In the case of CdPb2C4Br2O4, the room-temperature ML-estimated volume per atom is 18.2 Å³. In the case of CsPInS4, the room-temperature ML-estimated band gap is 2.61 electronvolts. In the case of Co2S3 (cobalt(III) sulfide), the room-temperature ML-estimated elastic constant C44 is 66 GPa. In the case of the cadmium tin germanide Cd8Sn3Ge, the room-temperature ML-estimated thermal conductivity λ is 19.2 W m⁻¹ K⁻¹. In the case of CeS1.84Se0.16, the room-temperature ML-estimated electron affinity EA is 3.71 eV. In the case of the chromium iron oxide Cr4Fe5O16, the room-temperature ML-estimated band gap is 1.39 electronvolts. In the case of Sc6V2Br2O13, the room-temperature ML-estimated band gap is 1.67 electronvolts. In the case of Cd0.2Zn0.8SiP2, the room-temperature ML-estimated phonon thermal conductivity is 11.0 W/mK.